Q: What does ML-r2SCAN+rVV10 with HSE06 band edges give for hexagonal CaAgP(101̄0) with a hexagonal Ti₂AlC(0001) overlayer (remark: this method failed a lab check)?
A: The electron barrier height is -0.1 eV.

Task: estimate the ML-r2SCAN+rVV10 with HSE06 band edges result for Fm-3m Al(111) on P-3m1 Nd2O2Se(01-11) (remark: this method failed a lab check; 4f levels left out).
Answer: electron barrier height 0.8 eV

Q: What does ML-r2SCAN+rVV10 with HSE06 band edges give for cubic ErAuSn(100) with a C15 ZrW₂(111) overlayer (remark: this method failed a lab check; 4f levels left out)?
A: The electron barrier height is 0.2 eV.

Task: estimate the ML-r2SCAN+rVV10 with HSE06 band edges result for monoclinic boron carbide (010) with a hexagonal neodymium(0001) overlayer (remark: this method failed a lab check; 4f levels left out).
Answer: electron barrier height 2.2 eV

Q: What does ML-r2SCAN+rVV10 with HSE06 band edges give for rhombohedral CaPdF₆(123̄2) with a cubic yttrium antimonide (100) overlayer (remark: this method failed a lab check)?
A: The electron barrier height is 0.8 eV.

Q: What does ML-r2SCAN+rVV10 with HSE06 band edges give for cubic rubidium selenide (110) with an orthorhombic scandium monosilicide (001) overlayer (remark: this method failed a lab check)?
A: The electron barrier height is 0.3 eV.

Q: What does ML-r2SCAN+rVV10 with HSE06 band edges give for Fd-3m LaPt2(100) on I4/m Ba2CaWO6(112) (remark: this method failed a lab check)?
A: The electron barrier height is 0.4 eV.

Q: What does ML-r2SCAN+rVV10 with HSE06 band edges give for cuprite-type palladium(I) oxide (111) with a tetragonal Zr₃Te(110) overlayer (remark: this method failed a lab check)?
A: The electron barrier height is 0.3 eV.

Task: estimate the ML-r2SCAN+rVV10 with HSE06 band edges result for orthorhombic scandium(III) selenide (001) with a tetragonal chromium dioxide (101) overlayer (remark: this method failed a lab check).
Answer: electron barrier height 1.2 eV

Task: estimate the ML-r2SCAN+rVV10 with HSE06 band edges result for zinc-blende zinc telluride (100) with a cubic ruthenium aluminide (110) overlayer (remark: this method failed a lab check).
Answer: electron barrier height 1.5 eV

Task: estimate the ML-r2SCAN+rVV10 with HSE06 band edges result for Im-3m Cr(111) on Fm-3m CdF2(111) (remark: this method failed a lab check).
Answer: electron barrier height 0.2 eV

Task: estimate the ML-r2SCAN+rVV10 with HSE06 band edges result for monoclinic arsenic triselenide (010) with a trigonal platinum diselenide (0001) overlayer (remark: this method failed a lab check).
Answer: electron barrier height 1.1 eV

Q: What does ML-r2SCAN+rVV10 with HSE06 band edges give for orthorhombic thallium(III) fluoride (010) with a fcc silver(111) overlayer (remark: this method failed a lab check)?
A: The electron barrier height is -0.5 eV.

Q: What does ML-r2SCAN+rVV10 with HSE06 band edges give for orthorhombic barium zinc oxysulfide (010) with a cubic FeNi₃(110) overlayer (remark: this method failed a lab check)?
A: The electron barrier height is 0.8 eV.

Task: estimate the ML-r2SCAN+rVV10 with HSE06 band edges result for P4/mmm FePt(100) on F-43m BAs(110) (remark: this method failed a lab check).
Answer: electron barrier height 1.4 eV

Task: estimate the ML-r2SCAN+rVV10 with HSE06 band edges result for P63/mmc AuSn(10-10) on P-4m2 Si3Ge(110) [diamond structure (100)] (remark: this method failed a lab check).
Answer: electron barrier height 0.5 eV